# Values estimated by a neural network for materials that may not exist (not first-principles results)

[ML-DFT (r2SCAN)] ordered Ge0.5Si0.5O2 (space group C2221), (001) face: E_surf = 1.47 J/m²
[ML-DFT (r2SCAN)] LiCu3Zn6Ga4S14 (space group C2): enthalpy of formation = -0.88 eV per atom
[ML-DFT (r2SCAN)] Sc4TeSe2S3 (space group R-3m), at 300 K: κ_lat without phonon-isotope scattering = 5.2 W/m-K
[ML-r²SCAN+rVV10 with HSE06 band edges] Fm-3m LaTe(100) on P42/mnm SnO2(100), fit 2 (remark: this method failed a lab check): E_c − E_F at the interface = -0.64 eV
[ML-DFT (r2SCAN)] crystalline Ru3Ti on amorphous HfSiO4 with 2 O/nm² between them (remark: a learned potential made the glass): unrelaxed work of separation = 1.91 J/m²
[ML-DFT (r2SCAN)] Sc3CoC4/4H-SiC(0001) metal-semiconductor junction: specific interfacial energy = 1.49 J/m²
[ML-hybrid DFT (HSE06)] Be4MoN4 (space group P63mc): estimated bandgap = 2.01 eV
[ML-DFT (r2SCAN)] Y11TaF36 (space group C2): elastic shear modulus = 51 GPa
[ML-DFT (r2SCAN)] melt-quenched amorphous Al23La8.7Y5.9Si2O60.4 (remark: a learned potential made the glass): estimated band gap including tail states = 4.22 eV
[an ML model of the study of adsorption in HSE06 (starting from r²SCAN's structures)] NbMoC2 (space group Pmn21), (100) face: HSE06 adsorption energy of NH3 = -1.02 eV
[ML-DFT (r2SCAN)] BaCaB3Ir3Ru (space group R3): Drude plasma energy ħΩ_p = 2.61 eV
[ML-r²SCAN+rVV10] cubic TaN(100)/tetragonal CuInSe2(101) (remark: this method failed a lab check): work of separation per unit area = 1.25 J/m²